Estimated by a model fitted to DFT

Calculations on a ZrGe₂ (010) (Cmcm)/BeTe (110) (F4̄3m) stack with surrogate r2SCAN+rVV10 (remark: this method failed a lab check: work of separation) yield an ideal work of separation (W_sep) of 1.1 J/m².
Calculations on a Sc₃InN (100) (Pm3̄m)/PtSn₂ (110) (Fm3̄m) stack with surrogate r2SCAN+rVV10 yield an ideal work of separation (W_sep) of 2 J/m².
With surrogate r2SCAN+rVV10, we obtain for Pm-3m Sc3InN(110) on I4/mmm VNi3(112) an ideal work of separation (W_sep) of 2.9 J/m².
With surrogate r2SCAN+rVV10, we obtain for an InGaO₃ (0001) (P6₃/mmc)/FeSe₂ (001) (Pnnm) stack an ideal work of separation (W_sep) of 1.2 J/m².
Calculations on a ZrNi₃ (0001) (P6₃/mmc)/LiGa (111) (Fd3̄m) stack with surrogate r2SCAN+rVV10 yield an ideal work of separation (W_sep) of 1.8 J/m².
With surrogate r2SCAN+rVV10, we obtain for Ir(001) on Ti-ended CaTiO3(010) (orthorhombic perovskite structure) (remark: this method failed a lab check: a work of adhesion's change between two substrates) a separation work of 2.1 J/m².
With surrogate r2SCAN+rVV10, we obtain for a Bi₂Al₄O₉ (010) (Pbam)/Cu₃TaSe₄ (110) (P4̄3m) stack an ideal work of separation (W_sep) of 0.8 J/m².
Calculations on TiN(001) on VC(001) (rock salt structure) with surrogate r2SCAN+rVV10 (remark: this method has passed no lab check, and failed one on pairs that react) yield a separation work of 1.5 J/m².